Estimated by a model fitted to DFT

Crystal; Theory; Remark; Ideal work of separation [J/m2]
cubic HfRu(111)/cubic SrHg(100) interface; ML-predicted r²SCAN+rVV10; -; 2.8
Fm-3m Ca(111) on Pna21 MgGeN2(100); ML-predicted r²SCAN+rVV10; this method failed a lab check: work of separation; 2.3
orthorhombic Sr₂Ta₂O₇(010)/monoclinic LaTaO₄(001) interface; ML-predicted r²SCAN+rVV10; -; 1.5
cubic V₃Sb(111)/rhombohedral Sr₂NI(0001) interface; ML-predicted r²SCAN+rVV10; this method failed a lab check: work of separation; 0.6